{"formula": "TiSe2 contact to GaTe monolayer", "xc": "ML-r2SCAN+rVV10 with HSE06 band edges", "remark": "this method failed a lab check", "φ_Bn [eV]": 1.7}
{"formula": "monolayer MoS2 on Td-WTe2", "xc": "ML-r2SCAN+rVV10 with HSE06 band edges", "remark": "this method failed a lab check", "φ_Bn [eV]": 0.5}
{"formula": "monolayer arsenene on Pt3Sn(111)", "xc": "ML-r2SCAN+rVV10 with HSE06 band edges", "remark": "this method failed a lab check", "φ_Bn [eV]": 0.7}
{"formula": "monolayer HfSe2 on Al(110)", "xc": "ML-r2SCAN+rVV10 with HSE06 band edges", "remark": "this method failed a lab check", "φ_Bn [eV]": 0.2}